Surrogate-model predictions

[ML-estimated r2SCAN+rVV10] P6222 NbSi2(10-11) on Pnma SnSe(100) (remark: this method failed a lab check: work of separation): work of separation per unit area = 1.2 J/m²
[ML-estimated r2SCAN+rVV10] P-6m2 MoC(11-20) on Pnnm InS(010) (remark: this method failed a lab check: work of separation): work of separation per unit area = 2.3 J/m²
[ML-estimated r2SCAN+rVV10] Cr(110) bonded to B-ended ReB2(0001) (remark: this method has passed no lab check, and failed one on pairs that react): interface separation energy = 4.4 J/m²
[ML-estimated r2SCAN+rVV10] orthorhombic ScGe2(021)/cubic CuI(110) interface (remark: this method failed a lab check: work of separation): work of separation per unit area = 0.8 J/m²
[ML-estimated r2SCAN+rVV10] Pm-3m LaSn3(100) on Cmce P(010) (remark: this method failed a lab check: work of separation): work of separation per unit area = 1 J/m²
[ML-estimated r2SCAN+rVV10] Pm-3n Mo3Ga(111) on P63mc PbI2(0001) (remark: this method failed a lab check: work of separation): work of separation per unit area = 1 J/m²
[ML-estimated r2SCAN+rVV10] F-43m LiAlSi(110) on C2/m MgMoO4(110): work of separation per unit area = 0.5 J/m²
[ML-estimated r2SCAN+rVV10] C2/m Ni3Sn4(100) on P42/mnm IrO2(110): work of separation per unit area = 2.4 J/m²